Estimates for ideal, clean interfaces

Within ML-predicted r²SCAN+rVV10, Nb3Si2 (110) deposited on Cu2SnTe3 (010) is found to have a W_sep of 2.5 J m-2.

NiB (010) deposited on Pt (111) was studied in ML-predicted r²SCAN+rVV10, where its W_sep equals 3.5 J m-2.

Ni (111) on a monoclinic tungsten trioxide-type WO3 (001) substrate was studied in ML-predicted r²SCAN+rVV10 (remark: this method failed a lab check: a work of adhesion's change between two substrates), where its W_sep equals 0.9 J m-2.

GdScO3 (001) deposited on Ba3Nb2O8 (01-12) was studied in ML-predicted r²SCAN+rVV10, where its W_sep equals 1.6 J m-2.

P63/mmc Pt2B(0001) on R-3m Bi(0001) was studied in ML-predicted r²SCAN+rVV10, where its W_sep equals 1.6 J m-2.

Within ML-predicted r²SCAN+rVV10, Cmcm ZrSi(010) on P-3m1 ZrS2(0001) (remark: this method failed a lab check: work of separation) is found to have a W_sep of 0.4 J m-2.

P63/mmc Mg(10-10) on Fd-3m LaRu2(100) was studied in ML-predicted r²SCAN+rVV10, where its W_sep equals 2.4 J m-2.

Pd (001) on a thortveitite-type Y2Si2O7 (111) substrate was studied in ML-predicted r²SCAN+rVV10 (remark: this method failed a lab check: a work of adhesion's change between two substrates), where its W_sep equals 1 J m-2.